README: all listed values are machine-learned estimates of what the stated method would give and should not be cited as calculations or measurements. Some random noise has been added.

Q: What is the estimated HSE06 binding energy (neutral pair relative to its separate neutral parts, positive if bound) for the 1NN complex of the Ta_i defect with Ru at a site normally held by Zn in ZnO (P63mc)? A: 3.4 eV.
Estimated HSE06 puts the binding energy (drop in energy from two distant neutral defects to one neutral pair) for the first-neighbour pair formed by one Mo atom in an interstitial position and a single Br atom replacing F in fluorite CaF2 at 0.1 eV.
Applied to As occupying one Hf site paired with an interstitial Mo atom at nearest-neighbour distance in HfSiO4 (I41/amd), estimated HSE06 gives the complex binding energy (sum of the two neutral formation energies minus that of the neutral pair) as 3.4 eV.
Next is bixbyite Y2O3 with C at a site normally held by O sitting right next to Sr occupying one Y site, where estimated HSE06 puts the neutral binding energy (referenced to the two isolated neutral defects, positive if pairing is favoured) at 1.2 eV.
For the complex binding energy (sum of the two neutral formation energies minus that of the neutral pair) of one Ni atom in an interstitial position paired with an extra Ni atom between lattice sites at nearest-neighbour distance in θ-Al2O3, estimated HSE06 yields about 1.8 eV.
